{"formula": "TlNaLaBr5", "sg": "C2/c", "xc": "ML-r2SCAN+rVV10 shifted to the HSE06 gap", "predicted absorption threshold measured from the band-gap energy [eV]": 0.16}
{"formula": "bismuth thallium iron oxide Bi₂TlFeO₆", "sg": "R3", "xc": "ML-r2SCAN+U shifted to the HSE06 gap", "predicted absorption threshold measured from the band-gap energy [eV]": 0.12}
{"formula": "strontium tin mercury sulfide Sr₄Sn₃Hg₂S₁₂", "sg": "P2₁/m", "xc": "ML-r2SCAN+rVV10 shifted to the HSE06 gap", "predicted absorption threshold measured from the band-gap energy [eV]": 0.16}
{"formula": "potassium rubidium titanium telluride KRbTiTe₃", "sg": "C2/c", "xc": "ML-r2SCAN+rVV10 shifted to the HSE06 gap", "predicted absorption threshold measured from the band-gap energy [eV]": 0.04}
{"formula": "F₉Fe₂Sb", "sg": "Pmn2₁", "xc": "ML-r2SCAN+rVV10 shifted to the HSE06 gap", "predicted absorption threshold measured from the band-gap energy [eV]": 0.12}
{"formula": "ClO₉V₂Y", "sg": "Pbcm", "xc": "ML-r2SCAN shifted to the HSE06 gap", "predicted absorption threshold measured from the band-gap energy [eV]": 0.11}
{"formula": "thallium calcium chloride TlCaCl₃", "sg": "P2₁/m", "xc": "ML-r2SCAN+rVV10 shifted to the HSE06 gap", "predicted absorption threshold measured from the band-gap energy [eV]": 0.16}
{"formula": "C₁₄H₁₂O₃", "sg": "P-1", "xc": "ML-r2SCAN+rVV10 shifted to the HSE06 gap", "predicted absorption threshold measured from the band-gap energy [eV]": 0.06}
{"formula": "K5Tl5Hg10Se8S12", "sg": "I-42m", "xc": "ML-r2SCAN+rVV10 shifted to the HSE06 gap", "predicted absorption threshold measured from the band-gap energy [eV]": 0.10}
{"formula": "Br₆Na₂Te", "sg": "P2₁/c", "xc": "ML-r2SCAN shifted to the HSE06 gap with spin–orbit coupling", "predicted absorption threshold measured from the band-gap energy [eV]": 0.09}
{"formula": "LiNiPO4", "sg": "Pnma", "xc": "ML-r2SCAN+U shifted to the HSE06 gap", "predicted absorption threshold measured from the band-gap energy [eV]": 0.13}
{"formula": "AsCs₃Te₃", "sg": "P2₁/m", "xc": "ML-r2SCAN+rVV10 shifted to the HSE06 gap", "predicted absorption threshold measured from the band-gap energy [eV]": 0.11}
{"formula": "lanthanum indium rhodium oxide La₂InRhO₆", "sg": "P2₁/c", "xc": "ML-r2SCAN shifted to the HSE06 gap", "predicted absorption threshold measured from the band-gap energy [eV]": 0.26}
{"formula": "potassium sodium platinum fluoride K₃Na₂PtF₉", "sg": "P-3m1", "xc": "ML-r2SCAN shifted to the HSE06 gap", "predicted absorption threshold measured from the band-gap energy [eV]": 0.41}
{"formula": "Cl₆FMnNa₄", "sg": "I-4m2", "xc": "ML-r2SCAN+U shifted to the HSE06 gap", "predicted absorption threshold measured from the band-gap energy [eV]": 0.12}
{"formula": "ScIn2Sn2HSe5O", "sg": "P-6m2", "xc": "ML-r2SCAN shifted to the HSE06 gap", "predicted absorption threshold measured from the band-gap energy [eV]": 0.41}
{"formula": "H₂Na₂Se₄Th", "sg": "P-1", "xc": "ML-r2SCAN+rVV10 shifted to the HSE06 gap", "predicted absorption threshold measured from the band-gap energy [eV]": 0.30}
{"formula": "lithium thallium beryllium fluoride LiTlBe₂F₆", "sg": "C2/c", "xc": "ML-r2SCAN shifted to the HSE06 gap", "predicted absorption threshold measured from the band-gap energy [eV]": 0.10}
{"formula": "FMgNSe₂Y₂", "sg": "P-1", "xc": "ML-r2SCAN shifted to the HSE06 gap", "predicted absorption threshold measured from the band-gap energy [eV]": 0.34}
{"formula": "SrGeN2", "sg": "C2", "xc": "ML-r2SCAN shifted to the HSE06 gap", "predicted absorption threshold measured from the band-gap energy [eV]": 0.21}
{"formula": "barium cadmium gallium selenide Ba₅CdGa₆Se₁₅", "sg": "Pm", "xc": "ML-r2SCAN shifted to the HSE06 gap", "predicted absorption threshold measured from the band-gap energy [eV]": 0.19}
{"formula": "Cd2As2O7", "sg": "C2/m", "xc": "ML-r2SCAN+U shifted to the HSE06 gap", "predicted absorption threshold measured from the band-gap energy [eV]": 0.77}
{"formula": "BiSbCl4", "sg": "Pbcm", "xc": "ML-r2SCAN+rVV10 shifted to the HSE06 gap", "predicted absorption threshold measured from the band-gap energy [eV]": 0.18}
{"formula": "Rb3NaMo2S8", "sg": "P-3m1", "xc": "ML-r2SCAN+rVV10 shifted to the HSE06 gap", "predicted absorption threshold measured from the band-gap energy [eV]": 0.15}
{"formula": "Ra2BiBN2O2", "sg": "Cm", "xc": "ML-r2SCAN shifted to the HSE06 gap", "predicted absorption threshold measured from the band-gap energy [eV]": 0.42}
{"formula": "I₇NaTe", "sg": "Pc", "xc": "ML-r2SCAN+rVV10 shifted to the HSE06 gap", "predicted absorption threshold measured from the band-gap energy [eV]": 0.15}
{"formula": "KAgPbCl6", "sg": "P312", "xc": "ML-r2SCAN+rVV10 shifted to the HSE06 gap", "predicted absorption threshold measured from the band-gap energy [eV]": 0.11}
{"formula": "ordered Hg₀.₅Cd₀.₅F₂", "sg": "P4/mmm", "xc": "ML-r2SCAN+rVV10 shifted to the HSE06 gap", "predicted absorption threshold measured from the band-gap energy [eV]": 1.10}
{"formula": "Ge₃SSeTe", "sg": "P2₁/m", "xc": "ML-r2SCAN+rVV10 shifted to the HSE06 gap", "predicted absorption threshold measured from the band-gap energy [eV]": 0.32}
{"formula": "calcium zirconium nitride CaZrN₂", "sg": "Pna2₁", "xc": "ML-r2SCAN shifted to the HSE06 gap", "predicted absorption threshold measured from the band-gap energy [eV]": 0.30}
{"formula": "ClH₇N₄OSi₂", "sg": "P2₁/c", "xc": "ML-r2SCAN+rVV10 shifted to the HSE06 gap", "predicted absorption threshold measured from the band-gap energy [eV]": 0.32}
{"formula": "CuS₂ScSeSr", "sg": "Cmcm", "xc": "ML-r2SCAN shifted to the HSE06 gap", "predicted absorption threshold measured from the band-gap energy [eV]": 0.57}